Estimates, from a fitted model

# ML-estimated band gap [electron volts]; ML-estimated fusion temperature [kelvins]; ML-estimated formation enthalpy [eV/atom]; ML-estimated static dielectric constant
Sn2GeO4: 2.59 1100 -1.7 13.0
Ba2Sn0.8Si0.2Se3F2 (No. 62): 2.10 1200 -2.4 12.0
Ga1.01Cu0.54Se2.46: 1.40 1100 -0.57 11.0
Al0.91B0.09N: 5.86 2200 -1.6 9.7
K2PdBr6: 1.60 690 -1.1 8.4
Bi8Se7S5: 0.44 990 -0.31 88
Ba0.1Zn0.9SO3: 5.43 940 -1.6 7.7
Ir0.6164In0.0536Se2: 0.89 1300 -0.39 14.8
Ba0.95Ca0.05ZrS3: 1.85 1800 -2.1 72
KFeP0.3Si0.7: 0.66 1100 -0.28 13.7
NdV0.9Ti0.1O4: 3.38 2000 -3.2 12.5
Tl2Bi0.03Sb0.97GaSe4: 1.39 830 -0.45 34.3
Cs3Er6Tl4S23: 2.10 1100 -1.3 13.1
Pb2Tb4O9F2: 2.69 1900 -2.9 18.5
Sr3Y0.4Ge1.6O7: 5.15 2000 -2.9 11.2
Al4As6Pb9S30: 1.96 920 -0.52 29.1